However they are worded, all statements below give machine-learned estimates of the named method's results, not calculations or measurements. Some random noise has been added.

The entry for a Sc–Al defect pair (Sc_Si–Al_i) in zincblende SiGe (alloy with ordered site occupancy) records the estimated HSE06 binding energy (positive if they attract) (between neutral defects) as 3.39 eV.
If you need the interface segregation energy for silver at an interstitial site at the interface of Si3Ge (001) with an overlayer of Al2O3 (remark: an idealized interface; a learned potential made the glass), estimated r²SCAN gives -1.97 eV.
Modelling one copper atom in an interstitial position sitting between the YPd3 (relaxed from COD 1522384) film and the Ge (001) surface (remark: an idealized interface) with estimated r²SCAN, one finds that the interface segregation energy is -0.8 eV.
For the Mo_i defect at the interface between BaSi and Si (001) (remark: an idealized interface), we find the estimated r²SCAN interfacial segregation energy (energy at the preferred interface site, taking the semiconductor interior as zero) to be -1.0 eV.
For a single tungsten interstitial added to the vacancy-dopant cluster GaV in diamond-cubic Ge (Fd-3m) (remark: all defects neutral), the estimated HSE06 interstitial trapping energy is about 3.2 eV.
The short answer is that the estimated HSE06 pairing energy (neutral defects, > 0 is attractive) for Cr_i–Ta_i in zinc-blende Si0.5Ge0.5 (F-43m, #216, ordered mixed crystal) is 0.4 eV.
For Pt on Be's site next to S on O's site in wurtzite BeO (P63mc), the complex binding energy (isolated defects minus complex) for neutral pair from neutral constituents at the estimated HSE06 level of theory is 1.18 eV.
For the pairing energy for neutral defects (energy released on pairing) of vanadium on Si's site next to interstitial Pd in zinc-blende SiGe (F-43m, an ordered alloy), estimated HSE06 yields 1.3 eV.
Modelling Al in an interstitial position neighboring Nb in an interstitial position in alpha-quartz silicon dioxide (P3_221) with estimated HSE06, one finds that the binding energy (positive if they attract) (between neutral defects) is 1.1 eV.
Q: What is the estimated HSE06 E_bind (neutral defects, positive if bound) for a vacancy of Zn next to interstitial B in zinc-blende ZnS (F-43m)? A: 6.0 eV.
Here the binding energy (neutral pair from neutral constituents, isolated defects minus complex) for an aluminum–antimony defect pair (Al_{Ge}–Sb_{Ge}) in diamond-cubic Ge is given by estimated HSE06 as 1.40 eV.
What does estimated HSE06 give for the binding energy (positive if bound) for neutral defects of a carbon–tantalum defect pair (C_Ge–Ta_i) in zinc-blende SiGe (F-43m, compositionally ordered alloy)? 0.41 eV.
Estimated HSE06 predicts the binding energy (positive if they attract) (between neutral defects) for the (P_{Ti}–V_{Sr}) defect complex in tetragonal strontium titanium trioxide (I4/mcm) to be 3.0 eV.
For reference, the estimated HSE06 association energy for neutral pair from neutral constituents (energy cost of separating the pair) for Zn on Si's site next to interstitial Mo in diamond cubic Si (Fd-3m) is about 2.50 eV.
The value we adopt for the estimated r²SCAN relaxed film-substrate work of separation of an interface holding 5.2 atoms of oxygen per square nanometre between Re (0001) and NbN (001) (remark: not checked against measurements) is 1.4 J m⁻².
Evaluating the pair binding energy (isolated defects minus complex) for neutral pair from neutral constituents for a H dopant on an O site complexed with an As dopant on an O site in α-quartz GeO2 with estimated HSE06 gives 0.55 eV.
